Surrogate-model predictions

- Fm-3m Rh(100) on P4/mmm NbIr(110): surrogate r2SCAN+rVV10 interfacial work of separation 5.66 J/m^2
- cubic ThN(100)/anti-ThCr2Si2-type Gd2BiO2(001) junction: surrogate r2SCAN+rVV10 interfacial work of separation 1.97 J/m^2
- P63/mmc Co(10-10) on Pm-3m YPt3(110): surrogate r2SCAN+rVV10 interfacial work of separation 4.19 J/m^2
- tetragonal BaTiO3(110)/cubic Si(110) junction: surrogate r2SCAN+rVV10 interfacial work of separation 1.95 J/m^2